ML-r²SCAN+U gives the (010) surface plane of BiTiWO6 (bismuth titanium tungsten oxide) in Cc an ionization energy of 4.96 eV.
ML-DFT (r2SCAN) gives MgSbSiF9(11-20) in R3c an ionization energy of 8.68 eV.
ML-DFT (r2SCAN) gives KDySiO4(001) in Pnma (remark: 4f levels left out) an ionization energy of 5.25 eV.
ML-DFT (r2SCAN) predicts that Sr2VO3N(001) in Pnma has an ionization energy of 3.90 eV.